Rough figures, taken from calculations and perturbed at random

approximate DFT-HSE06 run on monoclinic ZrO2 (space group P21/c), O vacancy (remark: at or just beyond a band edge in HSE06) finished: transition level above valence band (-1/-2) = 5.16 eV
approximate DFT-HSE06 run on 4H-CSi (space group P63mc), Mg-H pair (Mg_Si–H_i) finished: transition level above valence band (+1/0) = 0.95 eV
approximate DFT-HSE06 run on monoclinic HfO2 (space group P21/c), S-vacancy pair (S_O–Vac_O) (remark: a level of S_O–v_O may be missing) finished: transition level above valence band (0/-2) = 5.07 eV
approximate DFT-HSE06 run on cubic O3Sc2, Mg-Zr pair (Mg_Sc–Zr_Sc) finished: transition level above valence band (0/-2) = 5.95 eV
approximate DFT-HSE06 run on wurtzite AlN (space group P63mc), Y on Al's site next to interstitial N finished: transition level above valence band (-1/-3) = 4.81 eV
approximate DFT-HSE06 run on alpha-Al2O3, C-Ti pair (C_O–Ti_Al) finished: transition level above valence band (-1/-2) = 6.26 eV
approximate DFT-HSE06 run on alpha-quartz SiO2 (space group P3221), vacancy of Si next to interstitial H (remark: v_Si–H_i(-1) may not be converged) finished: transition level above valence band (-1/-2) = 4.28 eV
approximate DFT-HSE06 run on ordered Hf0.5Zr0.5O2 (space group Pc), substitutional Ti impurity at the Hf site (Ti_Hf), chemically ordered alloy finished: transition level above valence band (0/-1) = 4.03 eV
approximate DFT-HSE06 run on hexagonal La2O3 (space group P-3m1), Si-vacancy pair (Si_La–Vac_O) finished: transition level above valence band (-1/-2) = 4.29 eV
approximate DFT-HSE06 run on rutile GeO2, substitutional Ga impurity at the Ge site (Ga_Ge) finished: transition level above valence band (0/-1) = 0.54 eV
approximate DFT-HSE06 run on cubic O3Y2 (space group Ia-3), Ge-Zr pair (Ge_Y–Zr_Y) finished: transition level above valence band (-1/-2) = 4.87 eV